Learned estimates of DFT results for real and hypothetical materials (not first-principles results)

Task: estimate the ML-r²SCAN+rVV10 with HSE06 band edges result for interstitial H in Bi2Se3 (space group Pnma) (in the growth that favours it most) (remark: further charges may be stable).
Answer: formation energy with Fermi level at valence band top (charge -1) 2.7 eV

Q: What does ML-r2SCAN give for Nb3MnGa2C2 (space group P3m1)?
A: The log moment slope with log volume is 1.4.

Task: estimate the ML-r²SCAN+rVV10 shifted to the HSE06 gap result for Ba4Sr2Ca6As6O3 (space group C2).
Answer: estimated onset above band gap 0.06 eV

Q: What does ML-r²SCAN+rVV10 give for Cs$_{4}$CoBr$_{6}$ (space group R$\bar{3}$c)?
A: The vibrational free energy (100 K) is 2 meV/atom.